Estimates, from a fitted model

# ML-estimated band gap [eV]; ML-estimated highest Raman-active frequency [cm^-1]; ML-estimated bulk modulus [GPa]; ML-estimated volume per atom [Å³/atom]; ML-estimated thermal conductivity [W/mK]
H5O4SIN2: 3.93 3354 14 12.42 1.07
Cd0.32Zn0.68Se: 2.27 225 60 24.3 3.41
NbCu3SeS3: 2.39 425 44 20.8 2.98
ScPS4 (scandium thiophosphate): 2.52 608 28 22.3 3.30
Cs2AgBiBr2.7I3.3: 2.06 167 21 40.0 0.299
NaIn0.95B0.05W2O8: 3.95 971 100 12.25 2.67
CaBaZnN2: 1.75 650 68 18.90 2.24
Cd0.99Bi0.01O: 2.47 309 150 13.03 6.8
Rb2Na6Nb2Co2O11: 2.34 763 67 14.40 1.32
Ag2SnTe2.31S0.69: 0.52 317 39 29.8 0.354
CeSeO: 1.57 424 90 19.88 2.93
BaSr(TeO4)2: 3.52 789 64 15.74 2.24
Ba3Ge3BiAs3O18: 4.05 916 77 14.70 1.85
TbH2NO5: 4.56 2996 58 10.07 1.51
Li2GeZnTe4: 1.00 351 29 28.7 2.25
La2CN3F: 3.34 1957 100 15.95 3.22
SrTi3Fe6Cu3O19: 1.59 716 190 10.30 3.72
BaGe0.02Li2S4Si0.98: 4.14 563 45 21.6 1.93
Hg2SiO4 (Pnma): 3.29 966 90 13.66 2.26
GeCu2S0.59Se2.41: 1.10 352 69 20.9 1.24
RbNbMoO6: 3.23 1020 61 15.73 1.54
Si0.5Ge0.5S2: 3.55 538 26 23.1 3.63
NdFe0.95Al0.05O3: 2.15 657 180 11.75 5.0
SnHg3Se4: 0.88 206 35 27.5 0.55